Properties predicted by machine learning for known or invented materials (not simulated directly).

C8H14Se4 (P-1)
functional: ML-r²SCAN+rVV10
density-of-states mass md* for holes: 5.4 m₀

Si12H20ZnN6O8S2 (C2/m)
functional: ML-r²SCAN+rVV10
density-of-states mass md* for holes: 6.9 m₀